Estimated by a model fitted to DFT

Crystal	Space group	System	Theory	Remark	Result
sinoite (Si2N2O)	-	copper–zirconium complex (Cu(Si)–Zr(Si))	ML-HSE	shallow levels aren't counted	transition level above valence band (-1/-2) 2.67 eV
β-Si3N4	P63/m, hexagonal	niobium–hydrogen complex (Nb(Si)–H(i))	ML-HSE	shallow levels aren't counted	transition level above valence band (0/-1) 4.08 eV
HfZrO4	Pc, monoclinic	indium–manganese complex (In(Hf)–Mn(Zr)), ordered alloy	ML-predicted HSE	shallow levels aren't counted	transition level above valence band (+1/0) 0.83 eV
β-Ga2O3	C2/m	interstitial Fe next to interstitial Ni	estimated HSE	shallow levels aren't counted	transition level above valence band (+2/+1) 2.93 eV
rhombohedral perovskite LaAlO3	-	beryllium–fluorine complex (Be(Al)–F(O))	ML-predicted HSE	shallow levels aren't counted	transition level above valence band (+2/+1) 0.36 eV
zinc-blende SiC	-	aluminum–sodium complex (Al(C)–Na(i))	ML-HSE	shallow levels aren't counted	transition level above valence band (+1/0) 0.95 eV
c-BN	-	arsenic–molybdenum complex (As(N)–Mo(B))	estimated HSE	shallow levels aren't counted	transition level above valence band (+3/+2) 1.05 eV
theta-Al2O3	-	fluorine–nitrogen complex (F(O)–N(i))	ML-estimated HSE	shallow levels aren't counted	transition level above valence band (0/-2) 6.34 eV
o-HfO2	Pca21, orthorhombic	tungsten–vacancy complex (W(Hf)–V(O))	estimated HSE	shallow levels aren't counted	transition level above valence band (-3/-4) 5.22 eV
zinc-blende SiGe	F-43m	O on Si's site next to P on Si's site, an ordered alloy	ML-estimated HSE	shallow levels aren't counted	transition level above valence band (+1/-1) 0.74 eV
ZnO	-	beryllium–copper complex (Be(Zn)–Cu(Zn))	estimated HSE	shallow levels aren't counted	transition level above valence band (+1/0) 0.2 eV
GaAs	-	phosphorus–arsenic complex (P(As)–As(i))	ML-estimated HSE	shallow levels aren't counted	transition level above valence band (+1/0) 0.76 eV
zircon-type HfSiO4	-	germanium–carbon complex (Ge(Si)–C(i))	ML-predicted HSE	shallow levels aren't counted	transition level above valence band (-2/-3) 6.56 eV
wurtzite AlN	P63mc	Be on Al's site next to Nb on Al's site	surrogate HSE	shallow levels aren't counted	transition level above valence band (0/-1) 4.4 eV
α-SnO	-	carbon–yttrium complex (C(O)–Y(Sn))	ML-HSE	shallow levels aren't counted	transition level above valence band (+2/+1) 0.06 eV
2H-WS2	P63/mmc	As on S's site next to a vacancy of W	ML-estimated HSE	shallow levels aren't counted	transition level above valence band (0/-1) 0.44 eV
zinc-blende GaP	F-43m	Ta on Ga's site next to Zr on Ga's site	ML-HSE	shallow levels aren't counted	transition level above valence band (+1/0) 1.69 eV
low quartz (SiO2)	-	phosphorus–vacancy complex (P(O)–V(Si))	ML-predicted HSE	shallow levels aren't counted	transition level above valence band (0/-1) 4.26 eV
InP	-	boron–fluorine complex (B(In)–F(i))	estimated HSE	shallow levels aren't counted	transition level above valence band (+1/0) 0.48 eV
antiferrodistortive SrTiO3	-	nitrogen–nickel complex (N(O)–Ni(Sr))	surrogate HSE	shallow levels aren't counted	transition level above valence band (-2/-3) 3.26 eV
Ge	-	platinum–silicon complex (Pt(Ge)–Si(Ge))	estimated HSE	shallow levels aren't counted	transition level above valence band (0/-1) 0.47 eV
bixbyite In2O3	Ia-3, cubic	aluminum–sulfur complex (Al(In)–S(O))	surrogate HSE	shallow levels aren't counted	transition level above valence band (+2/0) 1.75 eV
C	Fd-3m	I on C's site next to interstitial H	estimated HSE	shallow levels aren't counted	transition level above valence band (0/-1) 5.13 eV
GaN	-	arsenic–nickel complex (As(N)–Ni(i))	estimated HSE	shallow levels aren't counted	transition level above valence band (+1/0) 1.89 eV
monoclinic ZrO2	P21/c, monoclinic	magnesium–cobalt complex (Mg(Zr)–Co(i))	ML-predicted HSE	shallow levels aren't counted	transition level above valence band (+1/0) 1.83 eV
wurtzite BeO	P63mc, hexagonal	arsenic–lithium complex (As(O)–Li(Be))	ML-HSE	shallow levels aren't counted	transition level above valence band (+4/+3) 0.34 eV
Si	-	silver–tin complex (Ag(Si)–Sn(Si))	ML-predicted HSE	shallow levels aren't counted	transition level above valence band (+1/0) 0.2 eV
ZrSiO4	I41/amd	C on Zr's site next to interstitial Cu	estimated HSE	shallow levels aren't counted	transition level above valence band (+1/0) 3.95 eV
A-La2O3	-	vacancy–cobalt complex (V(O)–Co(i))	ML-estimated HSE	shallow levels aren't counted	transition level above valence band (0/-1) 4.64 eV
InGaZnO4	P2/m, monoclinic	gallium–tellurium complex (Ga(Zn)–Te(O)), ordered alloy	estimated HSE	shallow levels aren't counted	transition level above valence band (+3/+1) 0.66 eV
alpha-quartz GeO2	-	gallium–iron complex (Ga(Ge)–Fe(i))	ML-HSE	shallow levels aren't counted	transition level above valence band (+1/0) 3.11 eV
MgO	-	vacancy–chromium complex (V(O)–Cr(i))	surrogate HSE	shallow levels aren't counted	transition level above valence band (+3/+2) 2.29 eV